# Output of a DFT surrogate (not first-principles results)

[ML-DFT-HSE06] strontium pyroborate (space group No. 2): estimated band gap Eg = 5.95 eV
[ML-DFT-r2SCAN] neodymium oxysulfide (space group No. 164), O/S site exchange, charge: 0: energy cost of swapping two nearby atoms = 3.39 eV